A fitted model's guesses for possibly hypothetical materials

formula & space group & functional & remark & highest optical phonon frequency at Γ [cm^-1] \\
\hline
Ge2 Ir2 La1 & I4/mmm & ML-r²SCAN & without LO-TO splitting & 253 \\
In1 La1 O8 V2 & I$\bar{4}$m2 & ML-r²SCAN & without LO-TO splitting & 920 \\
Fe1 Re1 Si2 Th1 U1 & I$\bar{4}$m2 & ML-r²SCAN & without LO-TO splitting & 361 \\
B16 Ho1 Mg15 V1 & I4mm & ML-r²SCAN & without LO-TO splitting & 932 \\
Ba2 Bi6 O34 Sb2 Ti9 & P2$_1$/m & ML-r²SCAN & without LO-TO splitting & 865 \\
Ca1 N2 Sn1 Zn1 & R$\bar{3}$m & ML-r²SCAN & without LO-TO splitting & 587 \\
gallium vanadate & Pc & ML-r²SCAN & without LO-TO splitting & 1012 \\
F2 O2 Sn3 & Pbcn & ML-r2SCAN+rVV10 & without LO-TO splitting & 604 \\